Q: What does ML-r²SCAN+rVV10 give for melt-quenched amorphous aluminum-sulfur (17 at.% Al and 83 at.% S) (remark: a learned potential made the glass)?
A: The gravimetric density is 2.11 g/cc.